ML-r2SCAN predicts that glassy Ba0.95Hf0.05O1.05 (remark: a learned potential made the glass) has a static k value of 17.8.
ML-r2SCAN gives glassy Te0.52Si0.4Ti0.08O2 (remark: a learned potential made the glass) a static k value of 12.1.
ML-r2SCAN predicts that glassy Ta0.56Mg0.44O1.84 (remark: a learned potential made the glass) has a static k value of 15.6.
ML-r2SCAN predicts that glassy Al0.65Mg0.16Y0.11Si0.08O1.46 (remark: a learned potential made the glass) has a static k value of 9.4.
ML-r2SCAN gives glassy Hf0.44Y0.38Al0.1Ti0.08O1.76 (remark: a learned potential made the glass) a static k value of 18.9.
ML-r2SCAN gives amorphous Si40N32H28 at 2.553 g/cm³ (remark: a learned potential made the glass) a static k value of 8.7.
ML-r2SCAN gives glassy Zr0.37As0.11Se0.33S0.19 (remark: a learned potential made the glass) a static k value of 21.6.
ML-r2SCAN predicts that glassy Zr0.31Si0.26Y0.24Hf0.19O1.88 (remark: a learned potential made the glass) has a static k value of 15.6.
ML-r2SCAN gives glassy Sc0.45Hf0.34La0.21O1.67 (remark: a learned potential made the glass) a static k value of 21.4.
ML-r2SCAN predicts that amorphous Si84Ta16 oxide (remark: a learned potential made the glass) has a static k value of 4.98.
ML-r2SCAN gives glassy Zr0.19Sb0.17Se0.64 (remark: a learned potential made the glass) a static k value of 23.5.
ML-r2SCAN gives amorphous La44Ta33P23 oxide (remark: a learned potential made the glass) a static k value of 16.4.